Surrogate-model predictions

Cd1 Te1 (No. 216), strontium–vacancy pair moving on the cadmium sublattice, zinc-blende, q = -2 / ML-DFT (r2SCAN) / migration barrier 1.47 eV
Ti (No. 194), bismuth–vacancy pair moving on the titanium sublattice, hcp / estimated DFT (r2SCAN) / migration barrier 0.74 eV
SiC (F-43m), As migration by the vacancy mechanism, 3C, on Si's site, paired with a vacancy of Si, charge +2 / estimated DFT (r2SCAN) / migration barrier 6.41 eV
Cu2 O1 (No. 224), chromium hopping between interstitial positions, cuprite, q = +2 / ML-hybrid DFT (HSE06) / migration barrier 0.72 eV
Ga1 Sb1 (No. 216), gold hopping between interstitial positions, zinc-blende, q = -1 / surrogate DFT (r2SCAN) / migration barrier 0.61 eV
O2 Zr1 (No. 137), ruthenium hopping between interstitial positions, tetragonal, q = +3 / ML-predicted DFT (r2SCAN) / migration barrier 2.56 eV
Ca1 F2 (No. 225), antimony hopping between interstitial positions, fluorite-type, q = +5 / surrogate hybrid DFT (HSE06) / migration barrier 3.17 eV
Si (Fd-3m), Zn migration by the vacancy mechanism, diamond-cubic, on Si's site, paired with a vacancy of Si, charge 0 / estimated hybrid DFT (HSE06) / migration barrier 1.42 eV
O3 Sc2 (No. 206), vanadium hopping between interstitial positions, bixbyite, q = +2 / estimated hybrid DFT (HSE06) / migration barrier 2.18 eV
Ta (Im-3m), Ga migration by the vacancy mechanism, bcc, on Ta's site, paired with a vacancy of Ta / surrogate DFT (r2SCAN) / migration barrier 0.93 eV
As1 B1 (No. 216), titanium–vacancy pair moving on the boron sublattice, zinc-blende, q = 0 / ML-hybrid DFT (HSE06) / migration barrier 4.23 eV
In2 O3 (No. 206), iron hopping between interstitial positions, bixbyite, q = +1 / ML-estimated DFT (r2SCAN) / migration barrier 0.59 eV
Ni1 Si1 (No. 62), scandium–vacancy pair moving on the nickel sublattice, orthorhombic / ML-predicted DFT (r2SCAN) / migration barrier 2.51 eV
Ga1 P1 (No. 216), silicon hopping between interstitial positions, zinc-blende, q = 0 / estimated DFT (r2SCAN) / migration barrier 0.78 eV
CoSi2 (Fm-3m), Mn migration by the vacancy mechanism, fluorite-type, on Si's site, paired with a vacancy of Si / surrogate DFT (r2SCAN) / migration barrier 1.93 eV
Ir (No. 225), lanthanum–vacancy pair moving on the iridium sublattice, fcc / estimated DFT (r2SCAN) / migration barrier 2.87 eV
Al1 As1 (No. 216), zirconium–vacancy pair moving on the aluminum sublattice, zinc-blende, q = -2 / ML-DFT (r2SCAN) / migration barrier 2.06 eV
As1 Ga1 (No. 216), tantalum hopping between interstitial positions, zinc-blende, q = +4 / ML-DFT (r2SCAN) / migration barrier 1.93 eV
O1 Sn1 (No. 129), carbon hopping between interstitial positions, tetragonal, q = +4 / ML-estimated DFT (r2SCAN) / migration barrier 1.05 eV
O2 Ti1 (No. 141), fluorine hopping between interstitial positions, anatase, q = +1 / ML-predicted hybrid DFT (HSE06) / migration barrier 1.93 eV
O3 Y2 (No. 206), lithium–vacancy pair moving on the yttrium sublattice, bixbyite, q = -5 / ML-predicted DFT (r2SCAN) / migration barrier 1.93 eV
ZnSe (F-43m), Si migration by the vacancy mechanism, zinc-blende, on Se's site, paired with a vacancy of Se, charge 0 / ML-estimated hybrid DFT (HSE06) / migration barrier 1.93 eV
Al5 O12 Y3 (No. 230), bromine hopping between interstitial positions, garnet, q = -1 / estimated DFT (r2SCAN) / migration barrier 1.06 eV
ZnTe (F-43m), H migration by the interstitial mechanism, zinc-blende, charge +1 / ML-estimated DFT (r2SCAN) / migration barrier 0.48 eV
N2 O1 Si2 (No. 36), chromium hopping between interstitial positions, orthorhombic, q = +3 / estimated hybrid DFT (HSE06) / migration barrier 0.71 eV
Ni1 Si2 (No. 225), fluorine hopping between interstitial positions, fluorite-type / ML-DFT (r2SCAN) / migration barrier 0.7 eV
Ge (Fd-3m), Ta migration by the interstitial mechanism, diamond-cubic, charge +3 / surrogate DFT (r2SCAN) / migration barrier 1.52 eV
Ga2O3 (C2/m), Au migration by the interstitial mechanism, β-phase, charge +2 / ML-estimated DFT (r2SCAN) / migration barrier 0.66 eV
LiTaO3 (R3c), In migration by the interstitial mechanism, rhombohedral, charge +1 / ML-predicted hybrid DFT (HSE06) / migration barrier 1.07 eV
Al2O3 (R-3c), Nb migration by the interstitial mechanism, corundum, charge 0 / ML-DFT (r2SCAN) / migration barrier 2.3 eV
Ge1 O2 (No. 152), iron hopping between interstitial positions, α-quartz, q = +1 / ML-estimated hybrid DFT (HSE06) / migration barrier 0.2 eV
Ga1 N1 (No. 186), copper hopping between interstitial positions, wurtzite, q = +2 / ML-estimated DFT (r2SCAN) / migration barrier 0.83 eV